ZrIr intermetallic in Fm-3m, (1 0 0) slab
functional: an ML model of the study of adsorption in HSE06+D4 (starting from r2SCAN's structures)
ΔE$_{ads}$ of H (HSE06-D4): -0.8 eV

Ba3Ir in Cmcm, (010) surface
functional: ML-RPBE
adsorption energy of atomic hydrogen at the GGA-RPBE level: -0.5 eV